Machine-learning estimates, not calculations

cubic ScN(100) with a fcc Co(110) overlayer | estimated r²SCAN+rVV10 (remark: this method failed a lab check: work of separation) | work of separation (WoS) 1.7 J m⁻²
monoclinic HfO2(10-1) with a cubic SrMg(100) overlayer | estimated r²SCAN+rVV10 (remark: this method failed a lab check: work of separation) | work of separation (WoS) 1.28 J m⁻²
I4/mmm Bi2O2Te(101) on Fd-3m Ge(111) | estimated r²SCAN+rVV10 | work of separation (WoS) 1.06 J m⁻²
tetragonal BaSrTi2O6(110) [perovskite (100)] with an orthorhombic Bi2TeO5(100) overlayer | estimated r²SCAN+rVV10 | work of separation (WoS) 1.23 J m⁻²
rhombohedral NaInS2(10-14) with a cubic Ge(110) overlayer | estimated r²SCAN+rVV10 | work of separation (WoS) 0.61 J m⁻²
hexagonal BaNiO3(10-10) with an orthorhombic PtF4(010) overlayer | estimated r²SCAN+rVV10 | work of separation (WoS) 1.1 J m⁻²
hcp Lu(0001) with a hexagonal TaSi2(0001) overlayer | estimated r²SCAN+rVV10 | work of separation (WoS) 3.52 J m⁻²
cubic SrTiO3(100) with a rhombohedral Ni3S2(10-11) overlayer | estimated r²SCAN+rVV10 (remark: this method failed a lab check: work of separation) | work of separation (WoS) 1.2 J m⁻²
trigonal ZrSe2(0001) with a tetragonal NbPd3(001) overlayer | estimated r²SCAN+rVV10 (remark: this method failed a lab check: work of separation) | work of separation (WoS) 1.49 J m⁻²
cubic BP(110) with a hexagonal Cd(10-11) overlayer | estimated r²SCAN+rVV10 (remark: this method failed a lab check: work of separation) | work of separation (WoS) 1.31 J m⁻²
tetragonal Cr5B3(001) with an AlB2-type YSi2(10-10) overlayer | estimated r²SCAN+rVV10 | work of separation (WoS) 4.29 J m⁻²
cubic MgPd(100) with a tetragonal Ta2Si(101) overlayer | estimated r²SCAN+rVV10 | work of separation (WoS) 3.98 J m⁻²
Pd(111)/Y2Si2O7(111) | estimated r²SCAN+rVV10 (remark: this method failed a lab check: a work of adhesion's change between two substrates) | interfacial cleavage energy 0.94 J m⁻²
hexagonal Tb(10-10) with an orthorhombic Co2Si(101) overlayer | estimated r²SCAN+rVV10 | work of separation (WoS) 3.95 J m⁻²
C15 NdMg2(111) with a B2 ErMg(100) overlayer | estimated r²SCAN+rVV10 | work of separation (WoS) 1.97 J m⁻²
cubic LaCd(110) with a TaN(10-10) (P-6m2) overlayer | estimated r²SCAN+rVV10 | work of separation (WoS) 2.24 J m⁻²